These calculated values have been blurred a little, so none is exact.

Within the approximate r2SCAN (Ansatz, relaxing) approximation, the average segregation energy per defect for the Ru (20-21) GB containing a vacancy at its loose site takes the value about -0.63 eV.
With the approximate r2SCAN (VASP, on a learned potential's structure, cutoff ev: 450, mesh ang: 32, semicore: True) functional, the average segregation energy per defect for the Σ13(134) boundary of Rh with S occupying interstitial position 3 works out to about -2.54 eV.
With exchange and correlation described by approximate r2SCAN (VASP, on a learned potential's structure, cutoff ev: 450, mesh ang: 32, semicore: True), the average segregation energy per defect for a (10-13) grain boundary in ruthenium doped interstitially with sulfur at position 1 is about -0.73 eV.
Note that the approximate DFT (r2SCAN) average segregation energy per defect for a Σ27(115) grain boundary in Cu with C in hole 1 and S for its roomy atom and its tight atom taken out is -0.49 eV.
This section concerns a Σ5(210) grain boundary in Cu with F in hole 2, whose average segregation energy per defect in approximate DFT (r2SCAN) is about -1.1 eV.
Modelling a Σ13(510) Mo grain boundary with S at interstitial site 1 and substitutional O at the tight site with approximate DFT (r2SCAN), one finds that the average segregation energy per defect is -2.1 eV.
